Estimates for ideal, clean interfaces

compound & theory & remark & result \\
\hline
ScGe(001) (Cmcm) grown on Dy$_{2}$O$_{2}$Te(101) (I4/mmm) & surrogate r²SCAN+rVV10 & this method failed a lab check: work of separation & work of separation (WoS) 1.15 J/m² \\
LaZn$_{5}$(10$\bar{1}$0) (P6/mmm) grown on MoP(10$\bar{1}$0) (P$\bar{6}$m2) & surrogate r²SCAN+rVV10 & - & work of separation (WoS) 2.74 J/m² \\
Zr$_{5}$Al$_{3}$C(10$\bar{1}$0) (P6$_{3}$/mcm) grown on Pd(100) (Fm$\bar{3}$m) & surrogate r²SCAN+rVV10 & - & work of separation (WoS) 5.14 J/m² \\
TiAl$_{3}$(001) (I4/mmm) grown on HoRh(100) (Pm$\bar{3}$m) & surrogate r²SCAN+rVV10 & - & work of separation (WoS) 4.31 J/m² \\
WTe$_{2}$(001) (Pmn2$_{1}$) grown on PtSi(100) (Pnma) & surrogate r²SCAN+rVV10 & - & work of separation (WoS) 0.72 J/m² \\
LiI(100) (Fm$\bar{3}$m) grown on AgGaS$_{2}$(101) (I$\bar{4}$2d) & surrogate r²SCAN+rVV10 & - & work of separation (WoS) 0.34 J/m² \\
InAs(110) (F$\bar{4}$3m) grown on B$_{6}$As(10$\bar{1}$1) (R$\bar{3}$m) & surrogate r²SCAN+rVV10 & - & work of separation (WoS) 1.97 J/m² \\
Ag(100) (Fm$\bar{3}$m) grown on HgI$_{2}$(001) (P4$_{2}$/nmc) & surrogate r²SCAN+rVV10 & this method failed a lab check: work of separation & work of separation (WoS) 0.49 J/m² \\
Cmcm SrSn(010) on I-42d ZnSnP2(101) & surrogate r²SCAN+rVV10 & this method failed a lab check: work of separation & work of separation (WoS) 0.92 J/m² \\
BaNb$_{4}$O$_{6}$(001) (P4/mmm) grown on YMg(100) (Pm$\bar{3}$m) & surrogate r²SCAN+rVV10 & - & work of separation (WoS) 2.43 J/m² \\
I-42d AgGaTe2(101) on F-43m TmNiSb(110) & surrogate r²SCAN+rVV10 & - & work of separation (WoS) 1.32 J/m² \\
Zr(0001) in contact with MnP-type PtSi(011) & surrogate r²SCAN+rVV10 & this method has passed no lab check, and failed one on pairs that react & interfacial cleavage energy 4.07 J/m² \\
MgAl$_{2}$O$_{4}$(111) (Fd$\bar{3}$m) grown on NaBiO$_{3}$(0001) (R$\bar{3}$) & surrogate r²SCAN+rVV10 & - & work of separation (WoS) 2.31 J/m² \\
TaB$_{2}$(0001) (P6/mmm) grown on Al$_{4}$CO$_{4}$(110) (Cmc2$_{1}$) & surrogate r²SCAN+rVV10 & this method failed a lab check: work of separation & work of separation (WoS) 1.38 J/m² \\
Ta$_{2}$Te$_{3}$(20$\bar{1}$) (C2/m) grown on HfTe$_{2}$(0001) (P$\bar{3}$m1) & surrogate r²SCAN+rVV10 & - & work of separation (WoS) 0.26 J/m² \\
F-43m NiMnSb(100) on P-3m1 CaZn2As2(0001) & surrogate r²SCAN+rVV10 & this method failed a lab check: work of separation & work of separation (WoS) 1.81 J/m² \\
Fm-3m AgBr(100) on Fm-3m Li2O(111) & surrogate r²SCAN+rVV10 & - & work of separation (WoS) 0.4 J/m² \\
TaIr$_{3}$(100) (Pm$\bar{3}$m) grown on SrRuO$_{3}$(010) (Pnma) & surrogate r²SCAN+rVV10 & - & work of separation (WoS) 5.06 J/m² \\
InGaSb$_{2}$(100) (P$\bar{4}$m2) [zincblende (110)] grown on KLaO$_{2}$(0001) (R$\bar{3}$m) & surrogate r²SCAN+rVV10 & - & work of separation (WoS) 0.31 J/m² \\
Fddd TiGe2(111) on P4/mmm TaRu(111) & surrogate r²SCAN+rVV10 & - & work of separation (WoS) 3.86 J/m² \\
P63/mmc Cr2AlC(0001) on P4/mmm TiAl(101) & surrogate r²SCAN+rVV10 & - & work of separation (WoS) 5.33 J/m² \\
Co(0001) in contact with orthorhombic perovskite-type NaTaO$_{3}$(001) & surrogate r²SCAN+rVV10 & this method failed a lab check: a work of adhesion's change between two substrates & interfacial cleavage energy 1.27 J/m² \\
TmIn$_{3}$(110) (Pm$\bar{3}$m) grown on Mg$_{2}$Si(110) (Fm$\bar{3}$m) & surrogate r²SCAN+rVV10 & this method failed a lab check: work of separation & work of separation (WoS) 1.7 J/m² \\
Re(0001) on K-ended KMgF3(001) (cubic perovskite structure) & surrogate r²SCAN+rVV10 & this method failed a lab check: a work of adhesion's change between two substrates & interfacial cleavage energy 0.29 J/m² \\